The point defect Pb(Zr) in Sr₅ZrTi₄O₁₅ [#166] was studied in an ML model of the study of a defect (r2SCAN+rVV10, against HSE06's band edges, with one trapped carrier's self-interaction removed) (remark: further charges may be stable), where its defect's formation energy in mid-gap, under the growth that favours it equals 0.73 eV.
The point defect Sbᵢ in RaSb₂O₆ [#63] (in the growth environment that most promotes this defect) was studied in ML-r2SCAN with HSE06 band edges (remark: further charges may be stable), where its formation energy with Fermi level in mid gap equals 0.34 eV.
The point defect W(V) in BaV₂TeO₈ [#14] (in the growth environment that most promotes this defect) was studied in ML-r2SCAN with HSE06 band edges (remark: further charges may be stable), where its formation energy with Fermi level in mid gap equals 0.87 eV.
F on O's site in TiSn3O8 [Immm] (in the growth that favours it most) was studied in ML-r2SCAN with HSE06 band edges (remark: further charges may be stable), where its formation energy with Fermi level in mid gap equals -0.75 eV.
Within ML-r2SCAN with HSE06 band edges, the point defect Sn(B) in BaGa(BO₃)F₂ [#176] (in the growth environment that most promotes this defect) (remark: further charges may be stable) is found to have a formation energy with Fermi level in mid gap of 2.18 eV.
F on S's site in ZnS [P63mc] was studied in an ML model of the study of a defect (r2SCAN+rVV10, against HSE06's band edges, with one trapped carrier's self-interaction removed) (remark: further charges may be stable), where its defect's formation energy in mid-gap, under the growth that favours it equals 1.05 eV.
The point defect Sc(Ga) in ordered Ga₀.₇₅Al₀.₂₅P [#215] was studied in an ML model of the study of a defect (r2SCAN, against HSE06's band edges) (remark: further charges may be stable), where its defect's formation energy in mid-gap, under the growth that favours it equals 1.82 eV.
The point defect V(Tl) in TlAlS₂ [#15] (in the growth environment that most promotes this defect) was studied in ML-r2SCAN+rVV10 with HSE06 band edges (remark: further charges may be stable), where its formation energy with Fermi level in mid gap equals -0.14 eV.
Interstitial Sc in Sc4C3 [I-43d] (in the growth that favours it most) was studied in ML-r2SCAN with HSE06 band edges (remark: further charges may be stable), where its formation energy with Fermi level in mid gap equals 5.76 eV.
Within ML-r2SCAN with HSE06 band edges, the point defect N(O) in Ba₂GaNbO₆ [#225] (in the growth environment that most promotes this defect) (remark: further charges may be stable) is found to have a formation energy with Fermi level in mid gap of 1.91 eV.
The point defect As(O) in SrZn₂O₃ [#71] (in the growth environment that most promotes this defect) was studied in ML-r2SCAN with HSE06 band edges (remark: further charges may be stable), where its formation energy with Fermi level in mid gap equals 3.39 eV.
The point defect Auᵢ in NaPO₃ (sodium metaphosphate) [#2] (in the growth environment that most promotes this defect) was studied in ML-r2SCAN with HSE06 band edges (remark: further charges may be stable), where its formation energy with Fermi level in mid gap equals 2.79 eV.
Within ML-r2SCAN with HSE06 band edges, O vacancy in CsBi2VO6 [Cc] (in the growth that favours it most) (remark: further charges may be stable) is found to have a formation energy with Fermi level in mid gap of 0.04 eV.
The point defect Li(Cd) in CdAlPSe [#160] was studied in an ML model of the study of a defect (r2SCAN+rVV10, against HSE06's band edges) (remark: further charges may be stable), where its defect's formation energy in mid-gap, under the growth that favours it equals 0.47 eV.
The point defect V(O) in ZrOSe [#198] (in the growth environment that most promotes this defect) was studied in ML-r2SCAN with HSE06 band edges (remark: further charges may be stable), where its formation energy with Fermi level in mid gap equals 0.82 eV.
Within ML-r2SCAN with HSE06 band edges, the point defect O(Br) in SrBiO₂Br [#63] (in the growth environment that most promotes this defect) (remark: further charges may be stable) is found to have a formation energy with Fermi level in mid gap of 1.37 eV.
The point defect V(O) in Ba₂AcSbO₆ [#148] (in the growth environment that most promotes this defect) was studied in ML-r2SCAN with HSE06 band edges (remark: further charges may be stable), where its formation energy with Fermi level in mid gap equals 1.43 eV.
The point defect Be(B) in Ba₃(BO₃)As [#194] (in the growth environment that most promotes this defect) was studied in ML-r2SCAN with HSE06 band edges (remark: further charges may be stable), where its formation energy with Fermi level in mid gap equals 0.02 eV.
Nb on Te's site in Ag2HfTeO6 [R3] was studied in an ML model of the study of a defect (r2SCAN, against HSE06's band edges, with one trapped carrier's self-interaction removed) (remark: further charges may be stable), where its defect's formation energy in mid-gap, under the growth that favours it equals 1.54 eV.
Nb on Mo's site in MoSe2 [P63/mmc] (in the growth that favours it most) was studied in ML-r2SCAN+rVV10 with HSE06 band edges (remark: further charges may be stable), where its formation energy with Fermi level in mid gap equals -0.33 eV.
Within ML-r2SCAN+rVV10 with HSE06 band edges, the point defect Mn(Sn) in MgHgSn₂As₄ [#82] (in the growth environment that most promotes this defect) (remark: further charges may be stable) is found to have a formation energy with Fermi level in mid gap of 1.37 eV.
Within ML-r2SCAN with HSE06 band edges, Nb on Ti's site in HfTiO4 [P2/c] (in the growth that favours it most) (remark: further charges may be stable) is found to have a formation energy with Fermi level in mid gap of -0.38 eV.
Within ML-r2SCAN with HSE06 band edges, the point defect Bᵢ in CaTiSeO₆ [#149] (in the growth environment that most promotes this defect) (remark: further charges may be stable) is found to have a formation energy with Fermi level in mid gap of 1.77 eV.
Within an ML model of the study of a defect (r2SCAN+rVV10, against HSE06's band edges), the point defect Oᵢ in MgHgZn₂Se₄ [#121] (remark: further charges may be stable) is found to have a defect's formation energy in mid-gap, under the growth that favours it of 2.53 eV.
Ni on Al's site in AlP [P63mc] was studied in an ML model of the study of a defect (r2SCAN, against HSE06's band edges) (remark: further charges may be stable), where its defect's formation energy in mid-gap, under the growth that favours it equals 1.87 eV.
Er on Zn's site in ZnSnAsP [I212121] (in the growth that favours it most) was studied in ML-r2SCAN with HSE06 band edges (remark: further charges may be stable), where its formation energy with Fermi level in mid gap equals 1.96 eV.
Sb on Hg's site in CsHgSb [I4/mmm] (in the growth that favours it most) was studied in ML-r2SCAN+rVV10 with HSE06 band edges (remark: further charges may be stable), where its formation energy with Fermi level in mid gap equals 0.63 eV.
The point defect In(Cd) in AgCd₂AlTe₄ [#121] (in the growth environment that most promotes this defect) was studied in ML-r2SCAN+rVV10 with HSE06 band edges (remark: further charges may be stable), where its formation energy with Fermi level in mid gap equals 0.33 eV.
Fe on Ga's site in GaAlSb2 [R3m] was studied in an ML model of the study of a defect (r2SCAN, against HSE06's band edges) (remark: further charges may be stable), where its defect's formation energy in mid-gap, under the growth that favours it equals 1.28 eV.
The point defect V(Ag) in BaLaAgSe₂S [#63] (in the growth environment that most promotes this defect) was studied in ML-r2SCAN+rVV10 with HSE06 band edges (remark: further charges may be stable), where its formation energy with Fermi level in mid gap equals 0.24 eV.
Within ML-r2SCAN+rVV10 with HSE06 band edges, Ga on Lu's site in LuCuSe2 [Pnma] (in the growth that favours it most) (remark: further charges may be stable) is found to have a formation energy with Fermi level in mid gap of 0.64 eV.
The point defect Cd(Ag) in Fr₄Li₃Ag₃P₂S₁₂ [#1] was studied in an ML model of the study of a defect (r2SCAN, against HSE06's band edges) (remark: further charges may be stable), where its defect's formation energy in mid-gap, under the growth that favours it equals 0.77 eV.